Estimated by a model fitted to DFT

Within ML-estimated r²SCAN+rVV10, hexagonal MoS$_2$ (0001)/tetragonal CoF$_2$ (101) is found to have a W$_{sep}$ of 0.3 J m-2.